Predictions of a model fitted to DFT for possibly hypothetical materials.

formula & method & remark & formation energy [eV/atom] \\
\hline
amorphous ZrO2–HfO2–TiO2 (64 mol% ZrO2, 18 mol% HfO2, 18 mol% TiO2) & ML-r2SCAN+rVV10 & a learned potential made the glass & -3.62 \\